formula  symmetry  method  reflectance (550 nm) [%]
Ba2PdMn3Ge4  P-4m2  ML-r²SCAN  45
Zn5BiSb2  #71  ML-r2SCAN+rVV10  64
SmPdRb  #189  ML-r²SCAN  40
BaIr2Si2  #15  ML-r²SCAN  41